Machine-learning estimates, not calculations

wurtzite GaN, Hf in place of one Ga atom paired with substitutional Ti on the Ga sublattice
functional: ML-estimated HSE06
binding energy (positive if they attract) (between neutral defects): 0.18 eV

ZrSiO4 (I41/amd), Nb substituting for Zr beside Ge substituting for Zr
functional: ML-predicted HSE06
remark: shallow levels aren't counted
(+1/0) level measured from the valence band maximum: 3.84 eV

α-quartz SiO2, substitutional Zn on the Si sublattice paired with the O vacancy
functional: ML-estimated HSE06
remark: shallow levels aren't counted
energy of the -1/-2 transition above the valence band top: 5.16 eV

c-Si, Sb at a Si site next to interstitial Co
functional: surrogate HSE06
binding energy for Sb_Si(+1) + Co_i(0) + e⁻ → Sb_Si–Co_i(0): 0.06 eV

4H-SiC (P63mc), substitutional O on the C site next to Cl at a site normally held by C
functional: surrogate HSE06
binding energy when E_F lies at the conduction band's bottom: 1.23 eV

Ge, defect pair of substitutional sulfur and vanadium at an interstitial site
functional: ML-estimated HSE
binding energy (positive if they attract) (S_Ge(0) + vanadium_i(+1) → S_Ge–vanadium_i(+1)): 1.37 eV

AlN, Sb on interstitial sites [+5], wurtzite
functional: surrogate r2SCAN
activation energy for migration: 3.13 eV

monoclinic ZrO2 (P21/c), As on Zr's site next to Ca on Zr's site
functional: surrogate HSE06
remark: shallow levels aren't counted
thermodynamic -3/-5 level above the valence band: 4.97 eV

monoclinic HfO2 (P21/c), Lu_Hf-N_O complex
functional: estimated HSE06
stabilization energy of the pair in Lu_Hf(-1) + N_O(-1) → Lu_Hf–N_O(-2): -0.42 eV

β-Ga2O3, Te in place of one O atom next to a Ni_i interstitial
functional: surrogate HSE06
remark: shallow levels aren't counted
+1/0 charge-state transition energy above the VBM: 3.2 eV

CdTe (F-43m), Ti interstitial in the +1 charge state, zinc-blende
functional: ML-predicted r2SCAN
hopping barrier for long-range diffusion: 1.03 eV

bixbyite Y2O3, Co_i-Li_i complex
functional: ML-HSE06
binding energy (positive if they attract) (Co_i(-1) + Li_i(0) → Co_i–Li_i(-1)): 0.3 eV

cubic diamond (C), substitutional Ga on the C site paired with S occupying one C site at nearest-neighbour distance
functional: estimated HSE06
remark: shallow levels aren't counted
E(0/-1) − E_VBM: 4.48 eV

InGaZnO4 (P2/m), Ag_Zn-Ga_Zn complex, an ordered alloy
functional: ML-estimated HSE06
remark: shallow levels aren't counted
ε(+1/0) referenced to the valence band edge: 0.62 eV

ZnTe, +1 state of Zn-site Ta with an adjacent Zn vacancy, zinc-blende
functional: surrogate r2SCAN
diffusion barrier: 1.6 eV

HfZrO4 (Pc), vacancy on the Hf sublattice as a nearest neighbour of substitutional In on the Hf site, an ordered alloy
functional: estimated HSE06
energy released by the reaction In_Hf(-1) + v_Hf(0) → In_Hf–v_Hf(-1): 0.42 eV

In2O3 (Ia-3), migration of interstitial palladium, bixbyite, charge 0
functional: ML-estimated r2SCAN
kinetic barrier to long-range diffusion: 0.63 eV

sapphire (Al2O3), Be atom occupying an Al site paired with a Cu interstitial
functional: ML-predicted HSE06
remark: shallow levels aren't counted
transition level for +2/+1 relative to the VBM: 1.18 eV

wurtzite ZnO (P63mc), Sb replacing a Zn atom paired with Si replacing a Zn atom
functional: surrogate HSE06
remark: shallow levels aren't counted
+3/+2 charge-state transition energy above the VBM: 2.04 eV

quartz-type GeO2, Mn on interstitial sites carrying total charge 0
functional: ML-estimated r2SCAN
rate-limiting migration barrier: 0.41 eV

LaAlO3 (R-3c), N atom at an interstitial site with charge +1, rhombohedral
functional: surrogate r2SCAN
migration energy: 1.84 eV

rutile SnO2, complex of a vacant O site and a single Si atom replacing Sn at nearest-neighbour separation
functional: estimated HSE06
remark: shallow levels aren't counted
ε(+2/+1) referenced to the valence band edge: 2.79 eV